TiNbNi2 in P4/mmm, (311) surface by ML-RPBE → energy of adsorption of CO (GGA-RPBE) -2.22 eV
SrCo3Al6 in Cmcm, (001) surface by ML-RPBE → energy of adsorption of OH (GGA-RPBE) -1.51 eV
Ga3Ni5 in Cmmm, (221) face by an ML model of the study of adsorption in HSE06+D4 (starting from r2SCAN's structures) → energy change on hydrogen adsorption using the HSE06 hybrid functional with Grimme's D4 dispersion -0.91 eV
ScSiO2N in C2/m, (001) surface by ML-DFT-r2SCAN → meta-GGA (r2SCAN) adsorption energy for *N 1.96 eV
In11Ir7Os3 in R3m, (0001) face by an ML model of the study of adsorption in HSE06+D4 (starting from r2SCAN's structures) → energy of adsorption of OH from the D4-corrected HSE06 hybrid functional -0.07 eV
RbS4TiV in Cm, (100) face by an ML model of the study of adsorption in HSE06 (starting from r2SCAN+rVV10's structures) → adsorption energy E_ads of O at the HSE06 level 1.42 eV
N2O9PdSi4 in P-1, (01-2) face by an ML model of the study of adsorption in HSE06+D4 (starting from r2SCAN's structures) → energy of adsorption of OH from the D4-corrected HSE06 hybrid functional 0.98 eV
Ca2PdSr in Pnma, (011) face by ML-DFT-r2SCAN → *NH3 adsorption energy ΔE from r2SCAN -0.76 eV
MgO4Zr3 in Cmmm, (221) face by ML-DFT-r2SCAN → meta-GGA (r2SCAN) adsorption energy for *F -2.79 eV
MoN2Te in P4/mmm, (100) face by ML-RPBE → RPBE adsorption energy of O 1.06 eV
AlPt6Ti5 in Cmmm, (041) face by ML-RPBE → RPBE adsorption energy of N -1.54 eV
C15Mg3Sc2Ta15 in Pm, (011) face by ML-RPBE → RPBE adsorption energy of H -0.87 eV
Au6GeMg in P4/mmm, (203) face by ML-RPBE → energy of adsorption of OOH (GGA-RPBE) 3.45 eV
Pd4PtSn3 in Imm2, (101) face by ML-BEEF-vdW, on RPBE's structures → ΔE_ads of O* (DFT, BEEF-vdW) 1.32 eV
C2SiTa2 in P4/mbm, (201) face by ML-RPBE → RPBE adsorption energy of H -0.35 eV
NbO4Y in C2/m, (001) face by ML-BEEF-vdW, on RPBE's structures → ΔE_ads of Cl* (DFT, BEEF-vdW) 0.92 eV
AgMg2O6W in P1, (10-2) face by an ML model of the study of adsorption in HSE06+D4 (starting from r2SCAN's structures) → energy change on hydrogen adsorption using the HSE06 hybrid functional with Grimme's D4 dispersion -2.09 eV
Al3Cr in I4/m, (100) face by ML-RPBE → RPBE adsorption energy of H -0.13 eV
CaNiRuB2 in I-4m2, (001) surface by an ML model of the study of adsorption in HSE06 (starting from r2SCAN's structures) → adsorption energy E_ads of H at the HSE06 level -0.58 eV
In5Ga2Sn4 in P2/m, (113) surface by ML-RPBE → energy of adsorption of CO (GGA-RPBE) -0.04 eV
Mn2RuTc in Pnma, (031) face by ML-DFT-r2SCAN → meta-GGA (r2SCAN) adsorption energy for *H -0.81 eV
Al2In4Li3 in P-3m1, (11-20) face by ML-DFT-r2SCAN → meta-GGA (r2SCAN) adsorption energy for *S -1.78 eV
GaMg5 in Amm2, (124) face by an ML model of the study of adsorption in HSE06 (starting from r2SCAN's structures) → adsorption energy E_ads of H at the HSE06 level -0.17 eV
FeGaZn in C2/m, (100) face by an ML model of the study of adsorption in HSE06 (starting from r2SCAN's structures) → adsorption energy E_ads of S at the HSE06 level -1.09 eV
AlN2PV4 in P-6m2, (10-16) face by ML-DFT-r2SCAN → *CO adsorption energy ΔE from r2SCAN -1.82 eV
AgInS4Sb in P-3m1, (0001) face by an ML model of the study of adsorption in HSE06 (starting from r2SCAN+rVV10's structures) → adsorption energy E_ads of H at the HSE06 level -0.13 eV
Ag6NbSe12Ta5 in Cm, (211) face by ML-RPBE → RPBE adsorption energy of N -0.37 eV
AsMoNi in P-62m, (10-11) face by ML-RPBE → RPBE adsorption energy of H -0.70 eV
Ba8Be3Ca10Pd2Pt2 in I4/mmm, (101) face by ML-RPBE → RPBE adsorption energy of H -0.62 eV
Al3Fe3Mn2 in Cm, (010) face by an ML model of the study of adsorption in HSE06 (starting from r2SCAN's structures) → adsorption energy E_ads of S at the HSE06 level -2.29 eV
Ag3In8Y3 in Immm, (017) face by ML-RPBE → RPBE adsorption energy of H -0.18 eV
Hf3Ru2Ta in P4/mmm, (001) face by ML-RPBE → RPBE adsorption energy of O -2.71 eV